Formula	Symmetry	Functional	CIE L*
CaZr6Al5PtRh7Au3	Imm2	ML-r2SCAN	75.2
ordered Zr0.25Hf0.75	Pmm2	ML-r2SCAN	81.1
Ti4SiAsN2	P-6m2	ML-r2SCAN	79.1
Sr4Al3Ag2Ir	I-4m2	ML-r2SCAN	79.2
Ti3CPGa	P-3m1	ML-r2SCAN	76.3
CaSn2B5Ru6Au7	Pm	ML-r2SCAN	76.5
HgIn4P5	I-4	ML-r2SCAN	59.9
Zr2NbRu5B2	P4/mbm	ML-r2SCAN	79.7